Estimates, from a fitted model

// KSe: ML-estimated formation enthalpy is -1.09 eV/at.